Estimates for ideal, clean interfaces

* Im-3m tungsten (110) on top of F-43m beryllium telluride (110): surrogate r2SCAN+rVV10 (remark: this method failed a lab check: work of separation) work of separation 2.16 J/m²
* Fm-3m SrF2(110) on P-4m2 InGaAs2(100) [zincblende (110)]: surrogate r2SCAN+rVV10 work of separation 0.69 J/m²
* R-3c LaCuO3 (01-12) on top of Pm-3m cesium lead bromide (100): surrogate r2SCAN+rVV10 (remark: this method failed a lab check: work of separation) work of separation 0.81 J/m²
* F-43m AlAs(100) on Fd-3m Ge(100): surrogate r2SCAN+rVV10 work of separation 1.81 J/m²